ML estimates for real and hypothetical materials (not calculations)

Calculations on the Be4B/6H-SiC(0001) interface with ML-r2SCAN with HSE06 band edges (remark: this method failed a lab check) yield an electron barrier of 0.63 eV.

With ML-DFT-r2SCAN, we obtain for Mo2B on Si(110) an interface energy of 1.16 J/m².

With ML-r2SCAN+rVV10, we obtain for amorphous (HfO2)0.621(SiO2)0.326(P2O5)0.053 (remark: a learned potential made the glass) a density of 6.22 g/cm³.

With ML-DFT-r2SCAN, we obtain for tetragonal K2 Np1 O6 Pt1 in #139 a shear modulus of 54 GPa.

With ML-DFT-r2SCAN, we obtain for amorphous N90B10 (remark: a learned potential made the glass; the modulus is about 15% above a fully relaxed glass's) a Young's modulus of 45.1 GPa.

Calculations on monoclinic Al5 In1 P6 S22 Zn1 in #4 with ML-r2SCAN+rVV10 yield a predicted band gap of 2.46 eV.

Calculations on monoclinic Cu2 Ga2 Se3 Te1 in #5 with ML-DFT-HSE06 yield a predicted band gap of 1.30 eV.

With ML-DFT-PBEsol, we obtain for TiTaRh6 in P4/mmm a shear modulus of 161 GPa.

With ML-r2SCAN+rVV10, we obtain for L12 VRh3(110)/trigonal BaMg2P2(10-11) (remark: this method failed a lab check) a work of separation of 2.38 J/m².

With ML-DFT-r2SCAN, we obtain for Sr16Co7ReH40 in P1 a static dielectric constant of 14.3.

Calculations on orthorhombic Cr4 Ni2 Se15 Zr3 in #71 with ML-r2SCAN+rVV10 yield a predicted band gap of 0.00 eV.

With ML-RPBE, we obtain for the (10-17) rhombohedral Cd4 Sn3 surface in #166 an adsorption energy of COOH by RPBE of 0.18 eV.

With ML-DFT-r2SCAN, we obtain for a neutral gallium-site vacancy in hexagonal Ga1 La6 Sn2 in #189 (Ga-rich) a formation energy of 2.03 eV.

With ML-DFT-r2SCAN, we obtain for an isolated Ca impurity in silver a heat of solution from its element of -0.38 eV.

With ML-DFT-r2SCAN, we obtain for the (130) orthorhombic B2 Ga1 Ti4 surface in #63 a surface energy of 2.24 J/m2.

With ML-DFT-r2SCAN, we obtain for 73.4CaO–17.7Li2O–8.9B2O3 glass (mol%) (remark: a learned potential made the glass) a static dielectric constant of 11.8.